crystal & space group & method & estimated energy band gap [eV] \\
\hline
RbBiSiS$_4$ & P2$_1$/c & ML-HSE & 2.81 \\
ZnCu2Mo2Br8 & P-4 & ML-HSE & 2.72 \\
Ba$_2$O$_3$ & P2$_1$/c & ML-DD-RSH-CAM with spin-orbit coupling & 5.74 \\
LiGa(CO$_3$)$_2$ & R$\bar{3}$m & ML-HSE & 5.62 \\
Ca$_5$Ge$_2$P$_6$ & P$\bar{3}$1m & ML-HSE & 0.13 \\
NaInCaTeS₆ & No. 5 & ML-DD-RSH-CAM with spin-orbit coupling & 2.57 \\
SrMgSn4Se8 & P-1 & ML-HSE & 0.65 \\
Al3Cu2AgTe6 & P-1 & ML-G0W0 with spin-orbit coupling & 1.89 \\